Learned estimates of DFT results for real and hypothetical materials (not calculations):

1. (103)-oriented ordered Ca4P0.5Sb0.5 surface in P4mm: ML-r2SCAN+rVV10 γ_surf 0.61 J m⁻²
2. NaNbO3/PbTiO3 on AgTa0.25Sb0.75O3(001): an ML model of a dielectric-dependent hybrid + SOC (remark: this method failed a lab check) Ev(first layer) - Ev(second layer) -1.22 eV
3. NiSi2/Ga2AsP(001) metal-semiconductor junction: ML-r2SCAN meta-GGA γ_int 0.77 J m⁻²
4. a-Zr0.69Al0.31O1.845: ML-r2SCAN+rVV10 (remark: a learned potential made the glass) formation energy E_f -3.54 eV atom⁻¹
5. Sc4CoIn in Immm, Co migration by the interstitial mechanism, path: the easiest: ML-r2SCAN on a learned potential's paths activation barrier for hopping 0.75 eV
6. 6H SiC(10-10) on Pm-3m SrTiO3(110), fit 2: ML-r2SCAN+rVV10 with HSE06 band edges Ev(film) - Ev(substrate) 1.89 eV
7. LaO2 in C2/c: ML-r2SCAN meta-GGA low-frequency dielectric constant 15.9
8. (20-3)-oriented Eu8BiCr7O24 surface in P-1: ML-r2SCAN+U γ_surf 1.33 J m⁻²
9. FeV63N64 in Fm-3m: ML-r2SCAN meta-GGA estimated band gap Eg 0.00 eV
10. (221)-oriented BaAg2HgCl6 surface in Cmmm: ML-r2SCAN meta-GGA valence band maximum below the vacuum level 6.07 eV
11. Tl5Ce2F12 in C2/m: ML-r2SCAN+U E_f -3.01 eV atom⁻¹
12. gadolinium orthochromite (GdCrO3) in R-3: ML-r2SCAN+rVV10 estimated band gap Eg 2.74 eV
13. Rb6Ba2Np2Be3F24 in C2/m: ML-r2SCAN meta-GGA E_f -3.65 eV atom⁻¹
14. Mg2Rh2P in P4/mbm: ML-r2SCAN meta-GGA shear elastic modulus 51 GPa
15. GaNbAsBa5 in C2: ML-r2SCAN+rVV10 E_f -0.40 eV atom⁻¹
16. SnB2O3F2 in P31m: ML-r2SCAN meta-GGA (remark: without LO-TO splitting) ω_max(Γ) 1065 cm⁻¹
17. cubic GaAs(110) deposited on ferroelectric orthorhombic HfO2(210), coincidence cell 3: ML-r2SCAN+rVV10 with HSE06 band edges Ev(film) - Ev(substrate) 3.46 eV
18. a-Nb0.6Si0.4O1.4N0.6/1L WS2 heterojunction: ML-r2SCAN with hybrid band edges (remark: a learned potential made the glass; this method failed a lab check) Ec(insulator) - Ec(semiconductor) 0.12 eV
19. C20H17NO in P-1: ML-r2SCAN+rVV10 electron effective mass m* 6.2 m_0
20. interface between crystalline Ir3Ta and a-ZrO2, with 4.5 interfacial O atoms per nm²: ML-r2SCAN meta-GGA (remark: a learned potential made the glass) work of separation with slabs frozen at the interface geometry 3.62 J m⁻²
21. GeBi5Se8 in P-3m1: ML-r2SCAN meta-GGA incompressibility 27.5 GPa
22. Y2CrPtN in P4/mmm: ML-r2SCAN meta-GGA E_f -1.15 eV atom⁻¹
23. C7H11NO7 in P21: ML-HSE06 hybrid DFT estimated band gap Eg 5.89 eV
24. Au(110)/1L SnSe2 contact: ML-r2SCAN+rVV10 with HSE06 band edges (remark: this method failed a lab check) n-SBH 0.03 eV
25. KZrSnF7 in Pmna: ML-PBE0 low-frequency dielectric constant 13.8
26. AlSb–CdS0.6875Se0.125Te0.1875 heterointerface on a (001) GaAs0.8125P0.1875 substrate: ML-HSE06 + SOC (remark: this method failed a lab check) Ev(first layer) - Ev(second layer) 1.40 eV
27. Ag(001)/La-terminated La2SiO5(010) interface: ML-r2SCAN+rVV10 with HSE06 band edges n-SBH 2.52 eV
28. PtSn2/Ga2AsSb(110) metal-semiconductor junction: ML-r2SCAN meta-GGA γ_int 0.59 J m⁻²
29. Cs2Si2S5 in C2/c, (100) surface: ML-r2SCAN+rVV10 γ_surf 0.20 J m⁻²
30. (010)-oriented CaCuO2 surface in C2/m, from the bulk band edges: ML-r2SCAN meta-GGA valence band maximum below the vacuum level 4.25 eV
31. (11-1)-oriented Ti9Co3ReN5 surface in C2/m: ML-r2SCAN meta-GGA r²SCAN adsorption energy of H -1.10 eV
32. (0001)-oriented YMoN surface in R-3m: ML-r2SCAN meta-GGA electron work function 3.43 eV